ML estimates for possibly hypothetical materials (not simulated directly).

[ML-r2SCAN with hybrid band edges] amorphous Si0.7La0.3O1.85 on InSb (remark: a learned potential made the glass; this method failed a lab check): ΔEc (Si0.7La0.3O1.85 relative to InSb) = 4.28 eV
[ML-HSE06] RbZr2TiF11 (space group C2/m): estimated band-gap energy = 1.87 eV